Properties predicted by machine learning for materials that may not exist (not simulated directly)

Calculations on tetragonal BaAg₂Sn (P4/nmm) with ML-r2SCAN yield a formation enthalpy of -0.4 eV/atom.
Calculations on a monoclinic KLiTiSe₃(0 0 1) slab (Pm) with ML-r2SCAN+rVV10 yield an E_vac − E_VBM of 3.8 eV.